Estimated by a model fitted to DFT

estimated r2SCAN+rVV10 run on P63mc CdS(10-10) on F-43m BeTe(111)B finished: work of separation (WoS) = 0.84 J m-2
estimated r2SCAN+rVV10 run on cubic ScS (100) on an orthorhombic Na3AgO2 (001) substrate (remark: this method failed a lab check: work of separation) finished: work of separation (WoS) = 1.05 J m-2
estimated r2SCAN+rVV10 run on C11b TaNi2 (001) on a tetragonal ThOTe (001) substrate (remark: this method failed a lab check: work of separation) finished: work of separation (WoS) = 1.29 J m-2
estimated r2SCAN+rVV10 run on cubic FeNi3 (100) on a hexagonal WC (10-10) substrate finished: work of separation (WoS) = 5.09 J m-2
estimated r2SCAN+rVV10 run on tetragonal BaCu2O2 (100) on a rhombohedral Ba3As2O8 (0001) substrate finished: work of separation (WoS) = 0.89 J m-2
estimated r2SCAN+rVV10 run on tetragonal Zr2Ni (211) on a cubic PbTe (110) substrate (remark: this method failed a lab check: work of separation) finished: work of separation (WoS) = 1.84 J m-2
estimated r2SCAN+rVV10 run on B1 MgO (100) on a cubic RuSe2 (100) substrate finished: work of separation (WoS) = 0.5 J m-2
estimated r2SCAN+rVV10 run on Fm-3m Fe3Si(111) on Pm-3m FeCo(110) finished: work of separation (WoS) = 4.17 J m-2
estimated r2SCAN+rVV10 run on tetragonal WSi2 (101) on a cubic Ir (111) substrate finished: work of separation (WoS) = 4.67 J m-2
estimated r2SCAN+rVV10 run on tetragonal Sr4As2O (101) on a cubic GeTe (111) substrate finished: work of separation (WoS) = 0.97 J m-2
estimated r2SCAN+rVV10 run on body-centered cubic Na (100) on a hexagonal NbN (10-10) substrate finished: work of separation (WoS) = 1.25 J m-2
estimated r2SCAN+rVV10 run on F-43m BAs(100) on Ibam Ba2ZnAs2(010) finished: work of separation (WoS) = 1.35 J m-2
estimated r2SCAN+rVV10 run on rhombohedral Y2C (0001) on an anti-ThCr2Si2-type Gd2BiO2 (103) substrate finished: work of separation (WoS) = 2.15 J m-2
estimated r2SCAN+rVV10 run on Mg (0001)/CaZrO3 (001) (orthorhombic perovskite type) (remark: this method failed a lab check: a work of adhesion's change between two substrates) finished: interfacial cleavage energy = 0.95 J m-2
estimated r2SCAN+rVV10 run on A15 Nb3Au (100) on a rhombohedral ScBO3 (10-14) substrate (remark: this method failed a lab check: work of separation) finished: work of separation (WoS) = 1.34 J m-2
estimated r2SCAN+rVV10 run on hexagonal TaSi2 (0001) on a monoclinic CuAl (001) substrate finished: work of separation (WoS) = 3.25 J m-2
estimated r2SCAN+rVV10 run on C2/m TaTe2(20-1) on P63/mmc Sm(0001) finished: work of separation (WoS) = 1.97 J m-2
estimated r2SCAN+rVV10 run on cubic ScSb (100) on a tetragonal WSi2 (101) substrate finished: work of separation (WoS) = 1.51 J m-2
estimated r2SCAN+rVV10 run on cubic VN (100) on a cubic Ir (110) substrate finished: work of separation (WoS) = 3.21 J m-2
estimated r2SCAN+rVV10 run on hexagonal V2AlC (0001) on a monoclinic Ni3Sn4 (100) substrate finished: work of separation (WoS) = 3.82 J m-2
estimated r2SCAN+rVV10 run on Pm-3m VTc(110) on P-6m2 WC(10-10) finished: work of separation (WoS) = 5.92 J m-2
estimated r2SCAN+rVV10 run on cubic TiC (100) on an orthorhombic OsAs2 (101) substrate (remark: this method failed a lab check: work of separation) finished: work of separation (WoS) = 2.86 J m-2
estimated r2SCAN+rVV10 run on cubic Laves phase YNi2 (110) on a tetragonal Sr4As2O (001) substrate (remark: this method failed a lab check: work of separation) finished: work of separation (WoS) = 1.56 J m-2
estimated r2SCAN+rVV10 run on α-Th (100) on a tetragonal Mo2B (001) substrate finished: work of separation (WoS) = 3.34 J m-2
estimated r2SCAN+rVV10 run on tetragonal Zr2Ni (110) on a Cu3Au-type VIr3 (110) substrate finished: work of separation (WoS) = 5.62 J m-2
estimated r2SCAN+rVV10 run on orthorhombic ScGe (010) on a hexagonal Hf5Ge3 (10-10) substrate finished: work of separation (WoS) = 2.78 J m-2
estimated r2SCAN+rVV10 run on orthorhombic YGe3 (021) on a face-centered cubic Pb (100) substrate finished: work of separation (WoS) = 1.05 J m-2
estimated r2SCAN+rVV10 run on I41/amd Sn(110) on R32 Ni3S2(10-11) finished: work of separation (WoS) = 1.42 J m-2
estimated r2SCAN+rVV10 run on I-4 Zr3Te(100) on I4/mcm Mo2B(001) finished: work of separation (WoS) = 3.51 J m-2
estimated r2SCAN+rVV10 run on tetragonal Hf2Ge (211) on a tetragonal Zr3Te (110) substrate finished: work of separation (WoS) = 3.65 J m-2
estimated r2SCAN+rVV10 run on Pnma Ni2Ge(101) on I4/mmm In(101) finished: work of separation (WoS) = 2.12 J m-2
estimated r2SCAN+rVV10 run on rhombohedral double perovskite Ba2BiSbO6 (11-20) on a tetragonal LaOCl (001) substrate finished: work of separation (WoS) = 0.38 J m-2